Estimates for ideal, clean interfaces

## cubic Co2MnGe(110) on a rhombohedral CsICl2(01-12) substrate
estimated r²SCAN+rVV10 results
remark: this method failed a lab check: work of separation
ideal work of separation (W_sep): 1.2 J m⁻²

## Bi(0001)–TiB(210) interface
estimated r²SCAN+rVV10 results
remark: this method has passed no lab check, and failed one on pairs that react
separation work: 1.3 J m⁻²

## InSe(0001) [P63/mmc] on a TiO2(101) [P42/mnm] substrate
estimated r²SCAN+rVV10 results
ideal work of separation (W_sep): 0.3 J m⁻²

## hexagonal Ru(10-10) on a cubic YMg(100) substrate
estimated r²SCAN+rVV10 results
ideal work of separation (W_sep): 3.8 J m⁻²

## tetragonal CdSnAs2(110) on a cubic LiAlSi(110) substrate
estimated r²SCAN+rVV10 results
ideal work of separation (W_sep): 1.7 J m⁻²

## tetragonal HfSiS(001) on a cubic ZrN(100) substrate
estimated r²SCAN+rVV10 results
ideal work of separation (W_sep): 1.3 J m⁻²

## rhombohedral Ti8C5(0001) on an orthorhombic Fe3C(010) substrate
estimated r²SCAN+rVV10 results
ideal work of separation (W_sep): 4.8 J m⁻²

## tetragonal Ti5Se4(110) on an orthorhombic YGe(111) substrate
estimated r²SCAN+rVV10 results
ideal work of separation (W_sep): 1.1 J m⁻²